These calculated values have been blurred a little, so none is exact

Crystal & Space group & System & Method & Remark & Result \\
\hline
WS2 & P63/mmc & Pd migration by the interstitial mechanism, bulk 2H, charge 0 & approximate DFT-HSE06 & - & E$_m$ in the (0 0 1) plane 0.27 eV \\
zinc-blende InP & F-43m & Mg on In's site next to O on P's site & approximate DFT-HSE06 & - & pair binding energy (> 0 is attractive) for neutral defects 2.11 eV \\
monoclinic HfO2 & P21/c & N on O's site next to interstitial F & approximate DFT-HSE06 & N_O–F_i(+4) can rearrange into a lower defect; the host may rearrange around N_O–F_i(+4); N_O–F_i can rearrange into a lower defect; the host may rearrange around N_O(+6); N_O(+6) may not be converged; F_i(+1) can rearrange into a lower defect; F_i can rearrange into a lower defect & pair binding energy (> 0 is attractive) for Fermi level at the host's own trapped hole's level 0.94 eV \\
In2O3 & Ia-3 & F migration by the interstitial mechanism, bixbyite, charge -1 & approximate DFT-r2SCAN & - & migration barrier for 3D percolation 1.47 eV \\
beta-Ga$_2$O$_3$ & - & Al–Ti complex (Al$_\text{Ga}$–Ti$_\text{Ga}$) & approximate DFT-HSE06 & - & trap level E$_t$ − E$_v$ (1+/0) 3.4 eV \\
zinc-blende GaSb & - & Zn–vacancy complex (Zn$_\text{Ga}$–V$_\text{Sb}$) & approximate DFT-HSE06 & v_Sb can rearrange into a lower defect & pair binding energy (> 0 is attractive) for neutral defects 1.37 eV \\
diamond cubic Si & Fd$\bar{3}$m, no. 227 & Au–S complex (Au$_\text{Si}$–S$_\text{Si}$) & approximate DFT-HSE06 & - & acceptor ionization energy (0/1−) 0.75 eV \\
cubic BAs & F$\bar{4}$3m, no. 216 & As–vacancy complex (As$_\text{B}$–V$_\text{B}$) & approximate DFT-HSE06 & - & pair binding energy (> 0 is attractive) for (As$_\text{B}$-V$_\text{B}$) (q = -1) formed from As$_\text{B}$ (q = +1) + V$_\text{B}$ (q = -2) 2.95 eV \\
alpha-Al$_2$O$_3$ & R$\bar{3}$c, no. 167 & C–Cl complex (C$_\text{O}$–Cl$_\text{O}$) & approximate DFT-HSE06 & - & trap level E$_t$ − E$_v$ (1+/0) 3.41 eV \\
sphalerite-type CdTe & - & As–Ga complex (As$_\text{Te}$–Ga$_\text{Cd}$) & approximate DFT-HSE06 & - & pair binding energy (> 0 is attractive) for E$_F$ = E$_v$ + E$_g$/2 0.7 eV \\
beta-Si$_3$N$_4$ & - & Mg–P complex (Mg$_\text{Si}$–P$_\text{Si}$) & approximate DFT-HSE06 & - & trap level E$_t$ − E$_v$ (1+/0) -0.29 eV \\
Cu$_2$O & Pn$\bar{3}$m, no. 224 & Na–H complex (Na$_\text{Cu}$–H$_\text{i}$) & approximate DFT-HSE06 & Na_Cu–H_i(-1) is lower with its parts further apart & acceptor ionization energy (0/1−) 1.92 eV \\
monoclinic ZrO$_2$ & - & F–vacancy complex (F$_\text{O}$–V$_\text{O}$) & approximate DFT-HSE06 & - & pair binding energy (> 0 is attractive) for (F$_\text{O}$-V$_\text{O}$) (q = 0) formed from F$_\text{O}$ (q = +1) + V$_\text{O}$ (q = -1) 0.7 eV \\
AlAs & F-43m & Cl migration by the interstitial mechanism, zinc-blende, charge +1 & approximate DFT-r2SCAN & - & migration barrier for 3D percolation 1.3 eV \\
ZnGaInO$_4$ & P2/m, no. 10 & N–Sn complex (N$_\text{O}$–Sn$_\text{Ga}$), an ordered alloy & approximate DFT-HSE06 & - & pair binding energy (> 0 is attractive) for (N$_\text{O}$-Sn$_\text{Ga}$) (q = +1) formed from N$_\text{O}$ (q = 0) + Sn$_\text{Ga}$ (q = +1) -0.06 eV \\
SiC & F$\bar{4}$3m, no. 216 & diffusion of interstitial As, 3C, charge state +1, unpaired electrons: 2 & approximate DFT-r2SCAN & If the spin changes on the way, to 0 unpaired electrons, the barrier in r2SCAN could be as low as 3.18 eV; If the spin changes on the way, to 0 unpaired electrons, the barrier in HSE06 could be as low as 3.10 eV & migration barrier for 3D percolation 3.29 eV \\